Estimates for ideal, clean interfaces

Within ML-predicted r2SCAN+rVV10, the BaAg5(11-21)/MoN(11-20) interface is found to have a work of separation of 2.13 J/m².